Estimated by a model fitted to DFT

ML-estimated r2SCAN+rVV10 run on In(101) (I4/mmm)/BaS(100) (Fm3̄m) interface (remark: this method failed a lab check: work of separation) finished: work of separation = 0.6 J/m²